formula  space group  case  method  remark  transition level above valence band (+1/0) [eV]
As$_{4}$Ga$_{2}$MgSi  I$\bar{4}$2m, no. 121  vanadium replacing Mg  ML-hybrid DFT (HSE06)  further charges may be stable  0.7
O$_{12}$Tm$_{6}$U  R$\bar{3}$, no. 148  interstitial H atom (H$_{i}$)  ML-DD-RSH-CAM  further charges may be stable; 4f levels left out  3.0
RbSbS3  P21  Ba on Rb's site  ML-r²SCAN+rVV10 with HSE06 band edges  further charges may be stable  2.0
Sr$_{2}$(C$_{2}$O$_{4}$)Cl$_{2}$·2H$_{2}$O  C2/m, no. 12  H vacancy (V$_{H}$)  ML-hybrid DFT (HSE06)  further charges may be stable  1.4
Hf$_{3}$N$_{2}$P$_{4}$Zn$_{3}$  P2/m, no. 10  Hf self-interstitial (Hf$_{i}$)  ML-hybrid DFT (HSE06)  further charges may be stable  0.7
NOSb  P2$_{1}$/c, no. 14  interstitial H atom (H$_{i}$)  ML-r²SCAN with HSE06 band edges  further charges may be stable  2.2
Sc$_{2}$Se$_{2}$Te  Immm, no. 71  Cl replacing Se (Cl$_{Se}$)  ML-r²SCAN+rVV10 with HSE06 band edges  further charges may be stable  1.3
magnesium selenide (MgSe)  P6$_{3}$mc, no. 186  Ni replacing Mg (Ni$_{Mg}$)  ML-hybrid DFT (HSE06)  further charges may be stable  0.3
GeHf$_{3}$O$_{8}$  P$\bar{4}$3m, no. 215  Al replacing Ge (Al$_{Ge}$)  ML-r²SCAN with HSE06 band edges  further charges may be stable  0.8
ordered Mg$_{0.5}$Zn$_{0.5}$O  Pmc2$_{1}$, no. 26  Er replacing Zn (Er$_{Zn}$)  ML-hybrid DFT (HSE06)  further charges may be stable; 4f levels left out  3.8
O$_{8}$P$_{2}$PbTc  R$\bar{3}$, no. 148  O vacancy (V$_{O}$)  ML-hybrid DFT (HSE06)  further charges may be stable  1.7
zirconium oxide (ZrO$_{2}$)  I4$_{1}$/amd, no. 141  Rh replacing Zr (Rh$_{Zr}$)  ML-hybrid DFT (HSE06)  further charges may be stable  1.2